Estimates, from a fitted model

For each compound: ML-estimated highest optical mode frequency [cm^-1]; ML-estimated atomic volume [Å³]
Cs2NaAuF6, 517 18.04
LaSClO3, 970 16.72
triclinic AgAlVHO5 (No. 2), 1826 11.17
PbPdS4, 472 21.5
K2PtI4, 194 41.5
NaIn4S3Br7, 342 29.4
trigonal EuMg5Bi4 (No. 164), 232 29.8
Ag0.032Bi2Cu0.288Se3, 183 27.9
GaNiTe2, 250 24.2
Al6SnSr3Ti3, 338 22.5
LiFeSb, 305 17.64
WGeO4, 835 10.74
Mn3Ge2Se6, 309 23.2
Tl4C3, 585 19.55
SmAs2Pt2, 255 18.30
Ba0.25Sr0.75O2, 843 14.71
orthorhombic BrHOSr (No. 62), 2539 19.14
CeTb3S6, 325 22.9
MgCu2SnSe4, 294 23.8
Ta2Ge4O9, 857 14.72
K2PtF4, 519 17.66
BrH4ClO4, 3065 12.78
NiBSN, 1405 11.92
Ca3SrV2O9, 887 14.22
Eu2SiAs2S9Ge2, 496 23.6
Li2La2Ti3O10, 897 11.71
Hf3GaTe11, 210 29.9
Ti3AlB2, 689 12.57
ScMnBSb2O7, 1100 13.10
Au2GaGe2, 219 18.67
tetragonal Sc2CuO4 (No. 130), 684 11.13
Na2NiSe2O8, 910 13.20